Ag2Ta2YSr3C2 (space group Fmmm)
functional: ML-r2SCAN meta-GGA
free-carrier plasma frequency: 2.84 eV

ScSi contact to N-terminated diamond(001)
functional: ML-r2SCAN meta-GGA
interface energy per unit area: 1.35 J m-2

yttrium metaborate (space group Cmm2)
functional: ML-r2SCAN meta-GGA
effective mass of electrons: 2.30 m0

bilayer of GaOH
functional: ML-r²SCAN+rVV10
remark: this method failed a lab check
work of separation: 0.453 J m-2